Estimates from a network trained on simulations for known or invented materials

At the ML-DFT-r2SCAN level, CdAu2GeS4 in Pna21 shows a hole effective mass of 1.1 mₑ.
At the ML-r2SCAN+rVV10 level, Lu6WO12 in R-3, No. 148 shows a hole effective mass of 3 mₑ.
At the ML-DFT-r2SCAN level, K7Mg3Ru2Nb2O12F9 in P4/nmm, No. 129 shows a hole effective mass of 2.0 mₑ.
According to ML-r2SCAN+rVV10, AgPuH2Br8 in P-1, No. 2 has a hole effective mass of 2.7 mₑ.
According to ML-DFT-r2SCAN, Rb2Pt(H2O2)(CN)4 in C2/c, No. 15 has a hole effective mass of 0.7 mₑ.
At the ML-DFT-r2SCAN level, SrBeO2 in Pnma, No. 62 shows a hole effective mass of 2.3 mₑ.
At the ML-DFT-r2SCAN level, CaFe6V4O20 in P-1, No. 2 shows a hole effective mass of 9 mₑ.
At the ML-DFT-r2SCAN level, Ag2Al2OS3 in C2, No. 5 shows a hole effective mass of 1.7 mₑ.